Surrogate-model predictions

{"formula": "film of Ti3AlC2(0001) [P6_3/mmc] on CaAl4O7(100) [C2/c]", "xc": "estimated r²SCAN+rVV10", "remark": "this method failed a lab check: work of separation", "W_sep [J m⁻²]": 2.28}
{"formula": "film of Sn(100) [I4_1/amd] on AlSb(111)B [F-43m]", "xc": "estimated r²SCAN+rVV10", "remark": "this method failed a lab check: work of separation", "W_sep [J m⁻²]": 0.95}